Estimates, from a fitted model

For each compound: ML-estimated melting point [K]; ML-estimated maximum zone-centre phonon frequency [cm⁻¹]
Rb3TbCl6: 1073 260
Au4 Cd3 F18: 666 580
KB5.2164Ga0.4536: 1946 1100
Pb0.7Cd0.3F2: 1019 380
Mn2 O8 Zn1 [P-3m1]: 667 960
Cl11 Sc1 Se2: 429 430
Br1 Gd2 O1: 1775 320
Er1 Fe1 Ga5: 1239 280
Ce3 Cl21 K9 Sb1: 843 280
Sb1.13Se2.87 [Pm-3n]: 688 260
Cu4 Os1: 1318 260
Os1 Pr4 Sb1: 1404 170
AlH9C3: 304 3300
Ge3 Rh1: 1090 260
lithium rhodanide: 554 2100
W2 Yb1: 2249 250
CsRh13: 1961 260
Ce0.84Sm0.16O1.925: 2681 540
Au1 Si1: 958 360
potassium tin tribromide: 573 160
lutetium(III) bromide [R-3]: 1216 210
Al2Sb [P63/mmc]: 859 300
AuGe: 680 200
As4 Se13 Tl12: 576 240
Cs1 F4 Y1 [I41/a]: 1152 430
Ir13 Sc57: 1636 260
As3 Ce4: 2062 190
Br6 Dy1 Rb3: 1026 190
Br4 Mo1 O1: 444 770
Au1 Cr3: 1643 260
Eu2Fe2S5: 1500 350
Cl6 K3 La1: 939 250